# Predictions of a model fitted to DFT for known or invented materials (not calculations)

ML-r2SCAN with HSE06 band edges run on BaSr₄Au₂O₈ in I4/mmm, #139, substitutional Tm impurity at the Sr site, at the defect's most favorable μ limit (remark: further charges may be stable) finished: defect formation energy at mid-gap = 1.62 eV
ML-r2SCAN+rVV10 with HSE06 band edges run on Lu₃Al₃In₂As₄N₄ in C2, #5, substitutional vanadium impurity at the Al site, at the defect's most favorable μ limit (remark: further charges may be stable) finished: defect formation energy at mid-gap = 1.18 eV
ML-r2SCAN with HSE06 band edges run on Cs3SmSb2 in Pccm, Sr on Sm's site, in the growth that favours it most (remark: further charges may be stable) finished: defect formation energy at mid-gap = 0.23 eV
an ML model of the study of a defect (r2SCAN, against HSE06's band edges) run on Be₂SnSiAs₄ in I-4, #82, substitutional Hg impurity at the Be site (remark: further charges may be stable) finished: defect formation energy E_f (EF at midgap, most favorable chemical potentials) = 0.35 eV
ML-r2SCAN with HSE06 band edges run on Bi₃Sc₅O₁₂ in Ia-3d, #230, O interstitial, at the defect's most favorable μ limit (remark: further charges may be stable) finished: defect formation energy at mid-gap = -0.07 eV
ML-r2SCAN+rVV10 with HSE06 band edges run on copper antimony diselenide in Pnma, #62, substitutional Fe impurity at the Cu site, at the defect's most favorable μ limit (remark: further charges may be stable) finished: defect formation energy at mid-gap = 0.76 eV
ML-r2SCAN with HSE06 band edges run on Mg₂ZnO₃ in P-3m1, #164, substitutional C impurity at the O site, at the defect's most favorable μ limit (remark: further charges may be stable) finished: defect formation energy at mid-gap = 5.19 eV
ML-r2SCAN with HSE06 band edges run on Hf₃TiNi₄Sb₈O₂₄ in P-1, #2, Ni-on-Sb antisite defect, at the defect's most favorable μ limit (remark: further charges may be stable) finished: defect formation energy at mid-gap = 1.46 eV